Rough figures, taken from calculations and perturbed at random

Task: estimate the approximate hybrid DFT (HSE06) result for Te on As's site next to interstitial H in zinc-blende GaAs in F-43m.
Answer: pairing energy (Te_As• + H_i′ ⇌ (Te_As–H_i)×, isolated defects minus complex) 0.66 eV

Q: What does approximate hybrid DFT (HSE06) give for the Si vacancy neighboring interstitial F in 4H-SiC (remark: v_Si–F_i(+1) can rearrange into a lower defect; v_Si–F_i can rearrange into a lower defect; v_Si can rearrange into a lower defect)?
A: The pairing energy (V_Si× + F_i• ⇌ (V_Si–F_i)•, isolated defects minus complex) is 3.37 eV.

Task: estimate the approximate hybrid DFT (HSE06) result for Al incorporated on the Zr sublattice neighboring Ga incorporated on the Hf sublattice in ordered Hf0.5Zr0.5O2 in Pc (compositionally ordered alloy) (remark: the host may rearrange around Al_Zr–Ga_Hf(+1); the host may rearrange around Ga_Hf(+1)).
Answer: pairing energy (Al_Zr× + Ga_Hf• ⇌ (Al_Zr–Ga_Hf)•, isolated defects minus complex) 0.5 eV

Task: estimate the approximate hybrid DFT (HSE06) result for C incorporated on the O sublattice neighboring Mg incorporated on the In sublattice in bixbyite In2O3 (remark: C_O–Mg_In(+3) has rearranged away from the named sites).
Answer: pairing energy (neutral pair from neutral constituents, isolated defects minus complex) 3.79 eV

Q: What does approximate hybrid DFT (HSE06) give for substitutional As neighboring substitutional Mg in C in Fd-3m?
A: The pairing energy (As_C• + Mg_C′′ ⇌ (As_C–Mg_C)′, isolated defects minus complex) is 2.02 eV.

Task: estimate the approximate hybrid DFT (HSE06) result for Si on Hf's site next to Si on Hf's site in HfSiO4 in I41/amd.
Answer: pairing energy (Si_Hf× + Si_Hf• ⇌ (Si_Hf–Si_Hf)•, isolated defects minus complex) 1.1 eV

Task: estimate the approximate hybrid DFT (HSE06) result for B on the N site neighboring C incorporated on the N sublattice in h-BN in P63/mmc (remark: B_N–C_N(-3) may not be converged).
Answer: pairing energy (B_N′′ + C_N′ ⇌ (B_N–C_N)′′′, isolated defects minus complex) -1.95 eV

Task: estimate the approximate hybrid DFT (HSE06) result for P incorporated on the Si sublattice neighboring interstitial F in alpha-quartz SiO2 in P3221 (remark: F_i can rearrange into a lower defect).
Answer: pairing energy (P_Si• + F_i× ⇌ (P_Si–F_i)•, isolated defects minus complex) 0.44 eV

Q: What does approximate hybrid DFT (HSE06) give for N incorporated on the O sublattice neighboring N incorporated on the O sublattice in anatase TiO2 in I41/amd (remark: a level of N_O–N_O may be missing)?
A: The pairing energy (N_O′ + N_O••••• ⇌ (N_O–N_O)••••, isolated defects minus complex) is 3.9 eV.

Q: What does approximate hybrid DFT (HSE06) give for C incorporated on the O sublattice neighboring Ti incorporated on the Hf sublattice in HfO2 in Pca21?
A: The pairing energy (neutral pair from neutral constituents, isolated defects minus complex) is 1.09 eV.

Task: estimate the approximate hybrid DFT (HSE06) result for C incorporated on the O sublattice neighboring Mg incorporated on the Ga sublattice in monoclinic Ga2O3.
Answer: pairing energy (C_O• + Mg_Ga′ ⇌ (C_O–Mg_Ga)×, isolated defects minus complex) 0.31 eV

Task: estimate the approximate hybrid DFT (HSE06) result for Cl on S's site next to a vacancy of S in 2H-WS2 in P63/mmc.
Answer: pairing energy (EF at the VBM, isolated defects minus complex) 0.17 eV

Task: estimate the approximate hybrid DFT (HSE06) result for N incorporated on the O sublattice neighboring interstitial H in C-type Y2O3.
Answer: pairing energy (N_O••• + H_i• ⇌ (N_O–H_i)••••, isolated defects minus complex) -0.45 eV

Q: What does approximate hybrid DFT (HSE06) give for Na on Zn's site next to a vacancy of Zn in wurtzite ZnO in P63mc (remark: a level of Na_Zn may be missing)?
A: The pairing energy (EF at midgap, isolated defects minus complex) is -0.25 eV.

Q: What does approximate hybrid DFT (HSE06) give for substitutional Sb neighboring substitutional Te in diamond cubic Si in Fd-3m?
A: The pairing energy (EF at the CBM, isolated defects minus complex) is 0.37 eV.

Q: What does approximate hybrid DFT (HSE06) give for the Ge vacancy neighboring interstitial H in zinc-blende Si0.5Ge0.5 (compositionally ordered alloy) (remark: v_Ge–H_i(-1) can rearrange into a lower defect; v_Ge(0) can rearrange into a lower defect)?
A: The pairing energy (V_Ge× + H_i′ ⇌ (V_Ge–H_i)′, isolated defects minus complex) is 2.6 eV.